ML estimates for materials that may not exist

[ML-r2SCAN+U] CoAl2F9 (space group C2/m) (remark: without LO-TO splitting): maximum zone-center phonon frequency (no LO-TO splitting) = 733 cm-1
[ML-r2SCAN meta-GGA] AlVO4 (space group Cmcm) (remark: without LO-TO splitting): maximum zone-center phonon frequency (no LO-TO splitting) = 992 cm-1
[ML-r2SCAN+U] LuMoO4 (space group C2/c) (remark: without LO-TO splitting): maximum zone-center phonon frequency (no LO-TO splitting) = 810 cm-1
[ML-r2SCAN meta-GGA] Y2Ti3Si3Ni7Os3 (space group C2/m) (remark: without LO-TO splitting): maximum zone-center phonon frequency (no LO-TO splitting) = 435 cm-1
[ML-r2SCAN meta-GGA] Y2ZrSiC2O11 (space group R3m) (remark: without LO-TO splitting): maximum zone-center phonon frequency (no LO-TO splitting) = 1464 cm-1
[ML-r2SCAN meta-GGA] K2BeB2O5 (space group C2/c) (remark: without LO-TO splitting): maximum zone-center phonon frequency (no LO-TO splitting) = 1431 cm-1
[ML-r2SCAN meta-GGA] KLiZrSb4S9 (space group Cmcm) (remark: without LO-TO splitting): maximum zone-center phonon frequency (no LO-TO splitting) = 392 cm-1
[ML-r2SCAN meta-GGA] Cu2ZnGeS4 (space group P21/c) (remark: without LO-TO splitting): maximum zone-center phonon frequency (no LO-TO splitting) = 391 cm-1
[ML-HSE06 hybrid DFT] Mg3Ti2O7 (space group Cmc21) (remark: without LO-TO splitting): maximum zone-center phonon frequency (no LO-TO splitting) = 808 cm-1
[ML-r2SCAN+U] pyrochlore Lu2Pt2O7 (remark: without LO-TO splitting): maximum zone-center phonon frequency (no LO-TO splitting) = 719 cm-1
[ML-r2SCAN+rVV10] ordered In0.75Al0.25Sb (space group P-43m) (remark: without LO-TO splitting): maximum zone-center phonon frequency (no LO-TO splitting) = 294 cm-1
[ML-r2SCAN meta-GGA] NiCo5Mg4 (space group P4/mmm) (remark: without LO-TO splitting): maximum zone-center phonon frequency (no LO-TO splitting) = 343 cm-1
[ML-r2SCAN meta-GGA] Cu3As8SnSe16 (space group Cmmm) (remark: without LO-TO splitting): maximum zone-center phonon frequency (no LO-TO splitting) = 241 cm-1
[ML-r2SCANh] CoS (space group P42/mnm) (remark: without LO-TO splitting): maximum zone-center phonon frequency (no LO-TO splitting) = 375 cm-1
[ML-r2SCAN meta-GGA] Ba3LiYGe4O10 (space group P21/c) (remark: without LO-TO splitting): maximum zone-center phonon frequency (no LO-TO splitting) = 802 cm-1
[ML-r2SCAN meta-GGA] Mn2O (space group Pnnm) (remark: without LO-TO splitting): maximum zone-center phonon frequency (no LO-TO splitting) = 465 cm-1